# Output of a DFT surrogate (not simulated directly)

Calculations on V5Ru4Ir (P4/mmm) with ML-r2SCAN meta-GGA yield a plasma frequency ωp of 4.72 eV.